Estimates for ideal, clean interfaces

Crystal  Theory  Remark  Work of separation (WoS) [J/m^2]
cubic ZnAl2O4(110)/B1 LiF(100) interface  ML-estimated r2SCAN+rVV10  -  0.75
orthorhombic RuB2(001)/trigonal AgScSe2(10-12) interface  ML-estimated r2SCAN+rVV10  this method failed a lab check: work of separation  2.11
hexagonal MoP(10-10)/orthorhombic perovskite SrNbO3(010) interface  ML-estimated r2SCAN+rVV10  -  2.07
tetragonal TaMoN(001)/rhombohedral Zr3O(11-23) interface  ML-estimated r2SCAN+rVV10  -  3.09